Formula  Symmetry  Functional  Imaginary part of the interband dielectric function at 5 eV
intermetallic LaRh$_6$Ga$_4$  No. 187  ML-r²SCAN  7.3
CaSc3As4  R-3m  ML-r²SCAN  9
intermetallic LaTi$_4$Pd$_2$  No. 136  ML-r²SCAN  7.9
titanium manganese germanide (TiMn$_4$Ge$_2$)  No. 136  ML-r²SCAN  9
barium lanthanum palladium antimonide (BaLaPd$_2$Sb$_2$)  No. 164  ML-r2SCAN+rVV10  7.2
Ra$_7$SrCa$_7$LaAg$_8$  No. 44  ML-r²SCAN  2.6
intermetallic Ga$_{10}$Ta$_7$  No. 162  ML-r²SCAN  14
Sc$_5$InGa$_4$Cu$_3$Pd$_2$  No. 156  ML-r²SCAN  9
intermetallic Tc$_3$AgBi$_4$Pt$_2$  No. 107  ML-r²SCAN  9
intermetallic NiAgGa$_3$  No. 11  ML-r²SCAN  6.5
calcium magnesium silicide (CaMgSi$_5$)  No. 65  ML-r²SCAN  9
intermetallic Ca$_5$Pd$_4$In  No. 123  ML-r²SCAN  4.1